compound, functional, remark, static relative permittivity
amorphous Pb35Nb32Hf22Bi11 oxide, ML-r²SCAN, a learned potential made the glass, 22.6
amorphous Ti8Sb14Se78, ML-r²SCAN, a learned potential made the glass, 16.1